Approximate values from a learned model for real and hypothetical materials:

Compound, Method, Remark, Change in threshold voltage [V]
amorphous SiO2/HfO2 with a dipole layer of Hg oxide (3.6×10¹⁴ cations/cm²), ML-r²SCAN, a learned potential made the glass; this method failed a lab check; the HfO2 is largely crystalline, -0.661
"SiO2/HfO2 (amorphous, oxide dipole layer with Nd/Nb = 75/25)", ML-r²SCAN, a learned potential made the glass; this method failed a lab check; the HfO2 is largely crystalline, -0.431
"SiO2/HfO2 (amorphous, oxide dipole layer with Nb/Sn = 50/50)", ML-r²SCAN, a learned potential made the glass; this method failed a lab check; the HfO2 is largely crystalline, -0.159
"amorphous SiO2/HfO2 with an oxide layer of Ce, at 3.6×10¹⁴ cations/cm²", ML-r²SCAN, a learned potential made the glass; this method failed a lab check; the HfO2 is largely crystalline, -0.486
"SiO2/HfO2 (amorphous, oxide dipole layer with Ti/Ga = 75/25)", ML-r²SCAN, a learned potential made the glass; this method failed a lab check; the HfO2 is largely crystalline, -0.010
"SiO2/HfO2 (amorphous, oxide dipole layer with Al/Sm = 50/50)", ML-r²SCAN, a learned potential made the glass; this method failed a lab check; the HfO2 is largely crystalline, -0.253
"SiO2/HfO2 (amorphous, oxide dipole layer with Li/Te = 75/25)", ML-r²SCAN, a learned potential made the glass; this method failed a lab check; the HfO2 is largely crystalline, -0.940
"a-SiO2/a-HfO2 (oxide layer: 50% Gd + 50% Nb, 10.9×10¹⁴ cations/cm²)", ML-r²SCAN, a learned potential made the glass; this method failed a lab check; the HfO2 is largely crystalline, -0.208
amorphous SiO2/HfO2 with an oxide layer of 50% Ra and 50% Zr, ML-r²SCAN, a learned potential made the glass; this method failed a lab check; the HfO2 is largely crystalline, -0.739
amorphous SiO2/HfO2 with an oxide layer of 75% B and 25% Eu, ML-r²SCAN, a learned potential made the glass; this method failed a lab check; the HfO2 is largely crystalline, -0.270
"SiO2/HfO2 (amorphous, oxide dipole layer with Sn/Al = 75/25)", ML-r²SCAN, a learned potential made the glass; this method failed a lab check; the HfO2 is largely crystalline, 0.023
"SiO2/HfO2 (amorphous, oxide dipole layer with La/Ti = 50/50)", ML-r²SCAN, a learned potential made the glass; this method failed a lab check; the HfO2 is largely crystalline, -0.355
"SiO2/HfO2 (amorphous, oxide dipole layer with Ta/Sm = 75/25)", ML-r²SCAN, a learned potential made the glass; this method failed a lab check; the HfO2 is largely crystalline, -0.194
"SiO2/HfO2 (amorphous, oxide dipole layer with Ba/Pa = 75/25)", ML-r²SCAN, a learned potential made the glass; this method failed a lab check; the HfO2 is largely crystalline, -1.038
"SiO2/HfO2 (amorphous, oxide dipole layer with Dy/Ho = 75/25)", ML-r²SCAN, a learned potential made the glass; this method failed a lab check; the HfO2 is largely crystalline, -0.374
"SiO2/HfO2 (amorphous, oxide dipole layer with Zr/V = 75/25)", ML-r²SCAN, a learned potential made the glass; this method failed a lab check; the HfO2 is largely crystalline, -0.144
"SiO2/HfO2 (amorphous, oxide dipole layer with Ga/Ca = 75/25)", ML-r²SCAN, a learned potential made the glass; this method failed a lab check; the HfO2 is largely crystalline, -0.215
"SiO2/HfO2 (amorphous, oxide dipole layer with Mg/Cs = 75/25)", ML-r²SCAN, a learned potential made the glass; this method failed a lab check; the HfO2 is largely crystalline, -0.841
"SiO2/HfO2 (amorphous, oxide dipole layer with U/Ho = 75/25)", ML-r²SCAN, a learned potential made the glass; this method failed a lab check; the HfO2 is largely crystalline, -0.172
amorphous SiO2/HfO2 with an oxide layer of 75% Sn and 25% Ba, ML-r²SCAN, a learned potential made the glass; this method failed a lab check; the HfO2 is largely crystalline, -0.442
"SiO2/HfO2 (amorphous, oxide dipole layer with Sm/Gd = 50/50)", ML-r²SCAN, a learned potential made the glass; this method failed a lab check; the HfO2 is largely crystalline, -0.477
"SiO2/HfO2 (amorphous, oxide dipole layer with Sr/Th = 50/50)", ML-r²SCAN, a learned potential made the glass; this method failed a lab check; the HfO2 is largely crystalline, -0.797
amorphous SiO2/HfO2 with an oxide layer of 75% Nb and 25% Tl, ML-r²SCAN, a learned potential made the glass; this method failed a lab check; the HfO2 is largely crystalline, -0.426
"a-SiO2/a-HfO2 (oxide layer: 50% Ga + 50% Nb, 10.9×10¹⁴ cations/cm²)", ML-r²SCAN, a learned potential made the glass; this method failed a lab check; the HfO2 is largely crystalline, 0.001